These calculated values have been blurred a little, so none is exact

The complex formed by a S substitutional on O and a C substitutional on Si in alpha-quartz silicon dioxide was studied in approximate DFT-HSE06 (remark: C_Si–S_O can rearrange into a lower defect; the host may rearrange around C_Si–S_O(+2); S_O(+2) may not be converged; the host may rearrange around S_O(+2)), where its binding energy of the complex (E_F at the VBM, positive if bound) equals 2 eV.
Within approximate DFT-HSE06, the complex formed by an O vacancy and an Y substitutional on Al in alpha-aluminium oxide (remark: a lower state of Y_Al–v_O(+3) may be missing) is found to have a binding energy of the complex ((Y_Al-V_O)³⁺ formed from Y_Al⁺ + V_O²⁺, positive if bound) of 0.6 eV.
Ba on Hf's site next to La on Hf's site in monoclinic HfO2 (space group P21/c) was studied in approximate DFT-HSE06 (remark: the host may rearrange around Ba_Hf–La_Hf(0); the host may rearrange around Ba_Hf(0)), where its binding energy of the complex ((Ba_Hf-La_Hf)⁰ formed from Ba_Hf⁰ + La_Hf⁰, positive if bound) equals 0.51 eV.
Within approximate DFT-HSE06, the complex formed by substitutional Te and substitutional Te in silicon is found to have a binding energy of the complex ((Te_Si-Te_Si)⁰ formed from Te_Si⁰ + Te_Si⁰, positive if bound) of 1.14 eV.